Values estimated by a neural network:

Ca3Ho4O9 [R32] / ML-DFT (r2SCAN) / highest longitudinal piezoelectric coefficient g 11 mV m/N
Li2InPrSeS3 [P1] / ML-DFT (r2SCAN) / highest longitudinal piezoelectric coefficient g 79 mV m/N
Ni2FeTeO6 [P1] / ML-r²SCAN+U and HSE06 / highest longitudinal piezoelectric coefficient g 31 mV m/N
LaTa3O9 [C2] / ML-DFT (r2SCAN) / highest longitudinal piezoelectric coefficient g 32 mV m/N
ordered Mg0.5Cd0.5Te [I-42d] / ML-r²SCAN+rVV10 and r²SCAN / highest longitudinal piezoelectric coefficient g 44 mV m/N
Mg2Be6Hg4TeSe11 [Pmm2] / ML-r²SCAN+rVV10 and r²SCAN / highest longitudinal piezoelectric coefficient g 29 mV m/N
Ta3Ti2Hg3H4O15 [P41212] / ML-DFT (r2SCAN) / highest longitudinal piezoelectric coefficient g 2 mV m/N
NaBiCu2F8 [I422] / ML-r²SCAN and HSE06 / highest longitudinal piezoelectric coefficient g 4 mV m/N
cadmium gallium selenide [I-4] / ML-r²SCAN+rVV10 and r²SCAN / highest longitudinal piezoelectric coefficient g 40 mV m/N
Hf2Pt2SnCr [I-42d] / ML-DFT (r2SCAN) / highest longitudinal piezoelectric coefficient g 7 mV m/N
ordered ZnSe0.5S0.5 [P-4m2] / ML-DFT (r2SCAN) / highest longitudinal piezoelectric coefficient g 8 mV m/N
CaBe7Te8 [F-43m] / ML-r²SCAN+rVV10 and r²SCAN / highest longitudinal piezoelectric coefficient g 45 mV m/N
TiTe2 [P-6m2] / ML-DFT (r2SCAN) / highest longitudinal piezoelectric coefficient g 43 mV m/N
ordered AgAlTe0.5Se1.5 [C2] / ML-r²SCAN+rVV10 and r²SCAN / highest longitudinal piezoelectric coefficient g 77 mV m/N
CaYAl3O7 [Cmm2] / ML-DFT (r2SCAN) / highest longitudinal piezoelectric coefficient g 58 mV m/N
strontium aluminum fluoride [P212121] / ML-DFT (r2SCAN) / highest longitudinal piezoelectric coefficient g 23 mV m/N